# Approximate values from a learned model for real and hypothetical materials (not first-principles results)

At the ML-r²SCAN+rVV10 with HSE06 band edges level, Au₂O₃(100) with a MnPt(101) overlayer (remark: this method failed a lab check) shows a hole barrier of 1.25 eV.
At the ML-r²SCAN+rVV10 level, TaOF₃ (space group Cmcm, orthorhombic) (for T = 300 K) shows a four phonon percent of heat carrying phonons scattering of 18.3.
According to ML-r2SCAN, YSb₃ (space group I4/mmm, tetragonal) has a vibrational free energy (200 K) of -20.0 meV/atom.
At the ML-r²SCAN+U level, Sn₂GaKF₈ (space group P1̄, triclinic) shows a volume of 16.0 Å³/atom.
At the ML-r²SCAN+rVV10 level, TiTe₂ (space group R3̄m, rhombohedral) shows a states at Fermi level with spin-orbit coupling of 0.445 per eV per atom.
At the ML-r2SCAN level, Sn₂CuMgSi (space group I4mm, tetragonal) shows a bulk over shear modulus of 3.66.
According to ML-r²SCAN+U, sinoite (Si₂ON₂) has a vibrational free energy (298 K) of 103 meV/atom.
At the ML-r²SCAN+rVV10 level, InAuSr (space group P6̄m2, hexagonal) shows a predicted band gap with spin-orbit coupling of 0.00 eV.
At the ML-r²SCAN+rVV10 level, C₁₀H₈CsZnN₅O₈ (space group P1̄, triclinic) shows an electron density of states mass of 9.5 m_e.
At the ML-r2SCAN level, V₃RuS₆ (space group P1̄, triclinic) shows a formation energy with spin-orbit coupling of -1.02 eV/atom.
According to ML-r2SCAN, AlPtLa₄ (space group F4̄3m, cubic) has a reflectance (dip in reflectance) of 55.6 %.
At the ML-r²SCAN+U level, Ti₁₁LaO₂₀ (space group C2, monoclinic) shows a hole mass (along c) of 14.3 m_e.